A fitted model's guesses for materials that may not exist (not calculations)

According to ML-r²SCAN with HSE06 band edges, a selenium substitutional on antimony in Y3Cu3Sb4 (space group I-43d, no. 220) (remark: further charges may be stable) has a transition level ε(+/0) measured from the VBM of 0.63 eV.
According to ML-r²SCAN+rVV10 with HSE06 band edges, a fluorine substitutional on oxygen in Sr4SbAsO (space group I4mm, no. 107) (remark: further charges may be stable) has a transition level ε(+/0) measured from the VBM of 1.73 eV.
At the ML-HSE06 level, a selenium-site vacancy in Mg4BeSe5 (space group I-4, no. 82) (remark: further charges may be stable) shows a transition level ε(+/0) measured from the VBM of 2.06 eV.
At the ML-r²SCAN with HSE06 band edges level, a scandium substitutional on nitrogen in Mg4HfN4 (space group P-1, no. 2) (remark: further charges may be stable) shows a transition level ε(+/0) measured from the VBM of 2.12 eV.
According to ML-r²SCAN+rVV10 with HSE06 band edges, a tellurium antisite on the magnesium site in ordered Cd0.5Mg0.5Te (space group P-4m2, no. 115) (remark: further charges may be stable) has a transition level ε(+/0) measured from the VBM of 0.67 eV.
According to ML-r²SCAN with HSE06 band edges, a zirconium substitutional on lanthanum in La5O2NS4 (space group C2/m, no. 12) (remark: further charges may be stable) has a transition level ε(+/0) measured from the VBM of 2.11 eV.
According to ML-DD-RSH-CAM, a bismuth-site vacancy in Cs4NaAgBi2 (space group C2/m, no. 12) (remark: further charges may be stable) has a transition level ε(+/0) measured from the VBM of 1.29 eV.
At the ML-HSE06 level, a tantalum substitutional on titanium in Ba3Ti2O7 (space group Fmm2, no. 42) (remark: further charges may be stable) shows a transition level ε(+/0) measured from the VBM of 3.64 eV.